| crystal | space group | functional | remark | result |
|---|---|---|---|---|
| ScHf7N10 | P1 | ML-r2SCAN | - | shear modulus 136 GPa |
| amorphous Ge16Te40S44 | - | ML-r2SCAN+rVV10 | a learned potential made the glass | formation energy -0.08 eV per atom |